| Compound | Space group | Case | Method | Remark | Result |
|---|---|---|---|---|---|
| amorphous (GeO2)0.83(Ta2O5)0.146(Sc2O3)0.023 | - | - | an ML model of a learned potential | - | mass density ρ_m 4.2 g/cm3 |
| BeH2Br2 | C2/c | - | ML-r2SCAN+rVV10 | - | hole effective mass m_h* 2.8 mₑ |
| Ta2Mn3Al2Fe | I4/mmm | - | ML-DFT-r2SCAN | - | predicted band gap 0.0 eV |
| monolayer SnO supported on CoSi2(111) | - | - | ML-r2SCAN+rVV10 | - | unrelaxed work of adhesion 1.2 J m⁻² |
| KCuS | Pnma | Mn_Cu defect | ML-DFT-HSE06 | further charges may be stable | (0/1+) donor level above the valence band 1.2 eV |
| Ge(111) (Fd-3m)/Cd2GeAs4(001) (Pnma) stack | - | - | ML-r2SCAN+rVV10 with HSE06 band edges | - | ΔE_v (Ge relative to Cd2GeAs4) 0.3 eV |
| Sr2Ce6Mg24Ge5Ir3 | P-4m2 | - | ML-DFT-r2SCAN | - | predicted band gap 0.0 eV |
| ordered Mg0.5Zn0.5SnAs2 | I-4 | Ba_Mg defect | ML-DFT-HSE06 | further charges may be stable | (1-/0) acceptor level above the valence band 1.4 eV |